ZrFe9NiP6 [Pmm2]
functional: ML-DFT (r2SCAN)
estimated band gap: 0.00 eV

Tl2Ga6GeAs10 [Pbcm], Tl on Ga's site
functional: ML-hybrid DFT (HSE06)
remark: further charges may be stable
transition level above valence band (0/-1): 0.55 eV

IrRuB3 [R-3m]
functional: ML-DFT (r2SCAN)
bulk modulus: 295 GPa

Na3La3PaSe8 [R-3m]
functional: ML-r2SCAN+rVV10
mean electron effective mass: 1.28 electron masses

amorphous Al64Si19Y10Ni7 oxide
functional: ML-r2SCAN+rVV10
remark: a learned potential made the glass
density: 3.35 g/cm³

FrCsHCl4 [No. 1]
functional: ML-DFT (r2SCAN)
hole mass: 7.6 m_e

TlP7 [P21/c]
functional: ML-DFT (r2SCAN)
hole mass: 1.29 m_e

RuAl(110) contact on WO3(001)
functional: ML-r2SCAN+rVV10 with HSE06 band edges
remark: this method failed a lab check
electron barrier: -0.73 eV

GaAsSb (Sb fraction 0.75)/In0.9375Ga0.0625As0.1875P0.8125 interface, coherently strained to (001)-oriented InP
functional: ML-HSE06 + SOC
remark: this method failed a lab check
hole barrier from the first layer into the second: 0.95 eV

Sc3TlGa3Sb3O15 [Ia-3]
functional: ML-DFT (r2SCAN)
mean linear thermal expansion at 300 K: 7.9 ppm/K

KTaO3/SrHf0.25Sn0.75O3 interface, coherently strained to (001)-oriented KNbO3
functional: an ML model of a dielectric-dependent hybrid + SOC
remark: this method failed a lab check
electron barrier from the first layer into the second: 1.32 eV

amorphous In28.9Hf6.3Zn4.4O60.4
functional: ML-r2SCAN+rVV10
remark: a learned potential made the glass
Young's modulus: 112 GPa